Calculated results with some random noise added

{"formula": "HfZrO4", "sg": "Pc", "case": "complex of substitutional aluminum on the hafnium sublattice and substitutional nitrogen on the oxygen sublattice, an ordered alloy", "xc": "approximate HSE06", "+1/-2 thermodynamic level below the CBM [eV]": 3.38}
{"formula": "silicon", "case": "1NN complex of one Ga atom in place of a host Si atom with a single Ni interstitial", "xc": "approximate HSE06", "remark": "at or just beyond a band edge in HSE06", "+1/0 level, VBM-referenced [eV]": 0.25}
{"formula": "3C-SiC", "case": "complex of an oxygen atom occupying a carbon site and a hydrogen atom at an interstitial site", "xc": "approximate HSE06", "binding energy, neutral complex from neutral partners [eV]": 2.38}
{"formula": "α-Al2O3", "case": "nearest-neighbor pair of a H atom at an interstitial site and a Zr_Al substitution", "xc": "approximate HSE06", "binding energy for Zr_Al(+1) + H_i(+1) → Zr_Al–H_i(+2) [eV]": -0.95}
{"formula": "monoclinic ZrO2", "case": "vacancy of O next to a vacancy of O", "xc": "approximate HSE06", "transition level for +1/0 relative to the VBM [eV]": 3.98}
{"formula": "HfO2", "sg": "Pca21", "case": "Sr occupying one Hf site and the Mg-on-Hf substitution side by side", "xc": "approximate HSE06", "binding energy evaluated at mid-gap [eV]": -0.49}
{"formula": "alpha-quartz SiO2", "sg": "P3221", "case": "Hf_Si-V_O complex", "xc": "approximate HSE06", "remark": "Hf_Si–v_O(+2) may not be converged", "binding energy of the +2 complex [eV]": 1.48}
{"formula": "wurtzite GaN", "case": "Cd_Ga substitution next to a Fe atom occupying a Ga site", "xc": "approximate HSE06", "binding energy of the pair in charge state -1 [eV]": -0.23}
{"formula": "alpha-quartz GeO2", "sg": "P3121", "case": "Y_Ge-V_O pair", "xc": "approximate HSE06", "remark": "Y_Ge can rearrange into a lower defect", "complex binding energy for total charge +1 [eV]": 2.71}
{"formula": "wurtzite AlN", "case": "nearest-neighbor pair of Be replacing an Al atom and a B_Al substitution", "xc": "approximate HSE06", "remark": "the host may rearrange around B_Al–Be_Al(+1)", "+1/0 level, VBM-referenced [eV]": 0.36}
{"formula": "tungstenite (WS2)", "sg": "P63/mmc", "case": "vacant S site and N occupying one S site side by side", "xc": "approximate HSE06", "E_B (neutral) [eV]": 0.38}